Formula, Symmetry, System, Method, Result
Sc2Sn2O5, "P2/c, no. 13", -, ML-r2SCAN+rVV10, energy of formation -2.72 eV per atom
Nb4VPt5, "P4/mmm, no. 123", -, ML-r2SCAN meta-GGA, energy of formation -0.68 eV per atom
PdCu5(100) slab, "C2/m, no. 12", -, ML-r2SCAN meta-GGA, work function 4.66 eV
Pd, "P6_3/mmc, no. 194", manganese dissolved at low concentration, ML-r2SCAN meta-GGA, heat of solution from its element -1.62 eV
cubic IrAs3 (100)/cubic CaO (100), -, -, ML-r2SCAN+rVV10 with HSE06 band edges, valence offset (film less substrate) 2.49 eV
La2MgZnSe5(130) slab, "Cmc2_1, no. 36", -, ML-r2SCAN+rVV10, surface energy 0.74 J/m²
V4S8Cl3F(011) slab, "Pnma, no. 62", -, ML-r2SCAN+rVV10, ionization potential 6.36 eV
Mg3Zn3Ag3SbS10, Pmn21, -, ML-r2SCAN+rVV10, mean electron mass 0.37 electron masses
Ba3HgTeSeS3, "P2_1/c, no. 14", -, ML-HSEsol, energy of formation -1.59 eV per atom
Sr2Hf2In3B7O21, "P-1, no. 2", -, ML-r2SCAN meta-GGA, mean lattice thermal conductivity with one isotope of each element at 300 K by the Boltzmann equation in r2SCAN 3.4 W/(m K)
Tl3NbSe4, "I-43m, no. 217", -, ML-r2SCAN meta-GGA, bulk modulus 22.9 GPa
ZrSn2O6(100) slab, "P4_2/mnm, no. 136", from the bulk band edges, ML-r2SCAN meta-GGA, ionization potential 8.24 eV
RbMg9Tl6Ga5Te20, "R-3m, no. 166", temperature: 300, ML-r2SCAN+rVV10, mean lattice thermal conductivity with one isotope of each element at 300 K by the Boltzmann equation in r2SCAN 0.38 W/(m K)
YMn2Mg, "P6_3/mmc, no. 194", -, ML-r2SCAN meta-GGA, energy of formation 0.01 eV per atom
ZnBe3Se4, "P-43m, no. 215", "Be_Zn + Zn_Be antisite pair, charge: 0", ML-r2SCAN meta-GGA, energy to exchange two nearby atoms -0.12 eV
V, P63/mmc, dilute Pt solute, ML-r2SCAN meta-GGA, heat of solution from its element -1.97 eV